Surrogate-model predictions

* Co2FeAl(110) deposited on Ba3MgNb2O9(11-20): estimated r2SCAN+rVV10 (remark: this method failed a lab check: work of separation) work of separation W_sep 1.3 J/m2
* TaNi2(112) deposited on CsBr(110): estimated r2SCAN+rVV10 (remark: this method failed a lab check: work of separation) work of separation W_sep 0.8 J/m2
* ThP(100) deposited on YGe(010): estimated r2SCAN+rVV10 work of separation W_sep 2.2 J/m2
* Hf(0001) deposited on CrB(021): estimated r2SCAN+rVV10 work of separation W_sep 6.7 J/m2
* Ti5Si4(001) deposited on TiTc(100): estimated r2SCAN+rVV10 work of separation W_sep 5.7 J/m2
* Fm-3m PbF2(110) on I-42d CdSnP2(101): estimated r2SCAN+rVV10 work of separation W_sep 0.6 J/m2
* Ge2Sb2Te5(0001) deposited on XeF3(10-1): estimated r2SCAN+rVV10 work of separation W_sep 1 J/m2
* P63/mmc PdTe(0001) on P63/mmc Sr(0001): estimated r2SCAN+rVV10 work of separation W_sep 2.5 J/m2
* I4/mmm ZrAl3(101) on R-3m CsICl2(10-11): estimated r2SCAN+rVV10 (remark: this method failed a lab check: work of separation) work of separation W_sep 1.9 J/m2
* α-W(110) deposited on YRh2(110): estimated r2SCAN+rVV10 work of separation W_sep 4.7 J/m2
* Fe(110) deposited on K3Sb(0001): estimated r2SCAN+rVV10 (remark: this method failed a lab check: work of separation) work of separation W_sep 0.6 J/m2
* SrTiN2(001) deposited on CdO(100): estimated r2SCAN+rVV10 work of separation W_sep 1.1 J/m2
* AlN(10-10) deposited on Na2HgO2(001): estimated r2SCAN+rVV10 work of separation W_sep 1.1 J/m2
* RuAl(110) on B-terminated TiB2(0001): estimated r2SCAN+rVV10 (remark: this method has passed no lab check, and failed one on pairs that react) work of separation W_sep 5 J/m2
* Nb3Ge(111) deposited on CoSn2(100): estimated r2SCAN+rVV10 work of separation W_sep 3 J/m2
* P-3m1 CaMg2N2(0001) on P63/mmc MoTe2(0001): estimated r2SCAN+rVV10 work of separation W_sep 0.6 J/m2
* LaPb3(110) deposited on Cu2SnTe3(010): estimated r2SCAN+rVV10 work of separation W_sep 1 J/m2
* Ge2ON2(110) deposited on Y2MoO6(010): estimated r2SCAN+rVV10 work of separation W_sep 1.9 J/m2
* P63/mmc AgCoO2(0001) on P-3m1 SrMg2Sb2(0001): estimated r2SCAN+rVV10 work of separation W_sep 2 J/m2
* AuZn(100) deposited on NiSb2(101): estimated r2SCAN+rVV10 work of separation W_sep 1.8 J/m2
* Ag3Sn(001) deposited on FeNi3(100): estimated r2SCAN+rVV10 work of separation W_sep 2.9 J/m2
* V5Si3(100) deposited on ZrRu(100): estimated r2SCAN+rVV10 work of separation W_sep 5.9 J/m2
* FeNi3(110) deposited on BaO2(001): estimated r2SCAN+rVV10 (remark: this method failed a lab check: work of separation) work of separation W_sep 3.2 J/m2
* CuAu(101) deposited on ZrPtGe(001): estimated r2SCAN+rVV10 work of separation W_sep 2.8 J/m2
* In(101) deposited on ScAl3(100): estimated r2SCAN+rVV10 work of separation W_sep 1.6 J/m2
* Fm-3m Ni(100) on Pnma PtGe(011): estimated r2SCAN+rVV10 work of separation W_sep 3 J/m2
* tetragonal HfO2(001) deposited on Ge4As2Te7(0001): estimated r2SCAN+rVV10 work of separation W_sep 0.3 J/m2
* C2 Ni5Ge3(110) on R-3 ScCl3(0001): estimated r2SCAN+rVV10 (remark: this method failed a lab check: work of separation) work of separation W_sep 0.4 J/m2
* Lu(0001) deposited on HgIn(01-12): estimated r2SCAN+rVV10 work of separation W_sep 2.5 J/m2
* Ta(100) deposited on LaOS(111): estimated r2SCAN+rVV10 (remark: this method failed a lab check: work of separation) work of separation W_sep 2.9 J/m2
* Pt2Si(100) deposited on CsICl2(01-12): estimated r2SCAN+rVV10 (remark: this method failed a lab check: work of separation) work of separation W_sep 0.5 J/m2
* P-6m2 MoC(10-10) on P6/mmm YSi2(11-20): estimated r2SCAN+rVV10 work of separation W_sep 2.8 J/m2